Estimated by a model fitted to DFT

| Compound | Space group | System | Theory | Remark | Result |
|---|---|---|---|---|---|
| monoclinic ZrO2 | P21/c | Ni on Zr's site next to Ti on Zr's site | ML-estimated DFT-HSE06 | shallow levels aren't counted | transition level above valence band (-3/-4) 5.11 eV |
| zinc-blende GaSb | F-43m | Be on Ga's site next to interstitial Cr | estimated DFT-HSE06 | shallow levels aren't counted | transition level above valence band (0/-1) 0.75 eV |
| cubic Y<sub>2</sub>O<sub>3</sub> | Ia-3, No. 206 | missing yttrium atom neighboring a lithium-on-yttrium substitution (V<sub>Y</sub>–Li<sub>Y</sub>) | surrogate DFT-HSE06 | shallow levels aren't counted | transition level above valence band (-3/-4) 2.56 eV |
| cubic Sc2O3 | Ia-3 | Mo on Sc's site next to Ta on Sc's site | ML-DFT-HSE06 | shallow levels aren't counted | transition level above valence band (+2/+1) 4.24 eV |
| monoclinic HfO<sub>2</sub> | P2<sub>1</sub>/c, No. 14 | strontium-on-hafnium substitution neighboring a bromine-on-oxygen substitution (Sr<sub>Hf</sub>–Br<sub>O</sub>) | surrogate DFT-HSE06 | shallow levels aren't counted | transition level above valence band (+1/-1) 1.41 eV |
| diamond (C) | - | substitutional magnesium impurity neighboring a substitutional barium impurity (Mg<sub>C</sub>–Ba<sub>C</sub>) | estimated DFT-HSE06 | shallow levels aren't counted | transition level above valence band (+2/+1) 0.65 eV |
| zinc-blende InP | - | lithium at an interstitial site neighboring a silver-on-indium substitution (Li<sub>i</sub>–Ag<sub>In</sub>) | surrogate DFT-HSE06 | shallow levels aren't counted | transition level above valence band (0/-1) 0.2 eV |
| Si-I | - | hydrogen at an interstitial site neighboring iron at an interstitial site (H<sub>i</sub>–Fe<sub>i</sub>) | ML-DFT-HSE06 | shallow levels aren't counted | transition level above valence band (+1/0) 0.05 eV |
| zinc-blende SiGe | F-43m, No. 216 | nitrogen-on-silicon substitution neighboring a boron-on-silicon substitution (N<sub>Si</sub>–B<sub>Si</sub>), ordered mixed crystal | surrogate DFT-HSE06 | shallow levels aren't counted | transition level above valence band (-1/-2) 1.02 eV |
| ZrSiO4 | I41/amd | Cl on O's site next to Zn on Zr's site | surrogate DFT-HSE06 | shallow levels aren't counted | transition level above valence band (0/-1) 1.06 eV |
| MgO | Fm-3m | Al on Mg's site next to Zn on Mg's site | estimated DFT-HSE06 | shallow levels aren't counted | transition level above valence band (+2/+1) 0.59 eV |
| h-BN | - | potassium-on-boron substitution neighboring an aluminum-on-boron substitution (K<sub>B</sub>–Al<sub>B</sub>) | estimated DFT-HSE06 | shallow levels aren't counted | transition level above valence band (0/-1) 2.54 eV |
| β-Ga<sub>2</sub>O<sub>3</sub> | - | vanadium at an interstitial site neighboring a nitrogen-on-oxygen substitution | surrogate DFT-HSE06 | shallow levels aren't counted | transition level above valence band (+2/+1) 2.61 eV |
| zinc-blende GaP | F-43m | Sn on Ga's site next to a vacancy of P | ML-predicted DFT-HSE06 | shallow levels aren't counted | transition level above valence band (-1/-2) 1.71 eV |
| alpha-Al2O3 | R-3c | C on Al's site next to Sn on Al's site | estimated DFT-HSE06 | shallow levels aren't counted | transition level above valence band (0/-2) 5.32 eV |
| anatase TiO<sub>2</sub> | I4<sub>1</sub>/amd, No. 141 | missing titanium atom neighboring a nickel-on-titanium substitution (V<sub>Ti</sub>–Ni<sub>Ti</sub>) | ML-DFT-HSE06 | shallow levels aren't counted | transition level above valence band (-2/-6) 2.07 eV |
| diamond-cubic Ge | - | vanadium at an interstitial site neighboring a substitutional phosphorus impurity | ML-predicted DFT-HSE06 | shallow levels aren't counted | transition level above valence band (+1/0) 0.55 eV |
| wurtzite BeO | - | boron-on-beryllium substitution neighboring an arsenic-on-oxygen substitution (B<sub>Be</sub>–As<sub>O</sub>) | ML-predicted DFT-HSE06 | shallow levels aren't counted | transition level above valence band (+3/+2) 0.73 eV |
| alpha-quartz GeO2 | P3121 | Be on Ge's site next to interstitial Cr | ML-estimated DFT-HSE06 | shallow levels aren't counted | transition level above valence band (+1/0) 1.86 eV |
| 2H-MoS2 | P63/mmc | Na on Mo's site next to interstitial H | estimated DFT-HSE06 | shallow levels aren't counted | transition level above valence band (0/-1) 0.31 eV |
| alpha-quartz SiO<sub>2</sub> | - | copper at an interstitial site neighboring a strontium-on-silicon substitution (Cu<sub>i</sub>–Sr<sub>Si</sub>) | ML-predicted DFT-HSE06 | shallow levels aren't counted | transition level above valence band (-1/-3) 7.44 eV |
| β-Si<sub>3</sub>N<sub>4</sub> | P6<sub>3</sub>/m, No. 176 | manganese at an interstitial site neighboring a calcium-on-silicon substitution (Mn<sub>i</sub>–Ca<sub>Si</sub>) | ML-predicted DFT-HSE06 | shallow levels aren't counted | transition level above valence band (+1/0) 1.51 eV |
| hexagonal La2O3 | P-3m1 | Be on La's site next to Y on La's site | ML-estimated DFT-HSE06 | shallow levels aren't counted | transition level above valence band (+1/-1) 1.1 eV |
| ZnGaInO<sub>4</sub> | P2/m, No. 10 | calcium-on-zinc substitution neighboring a bromine-on-oxygen substitution (Ca<sub>Zn</sub>–Br<sub>O</sub>), ordered mixed crystal | ML-predicted DFT-HSE06 | shallow levels aren't counted | transition level above valence band (+2/+1) 0.26 eV |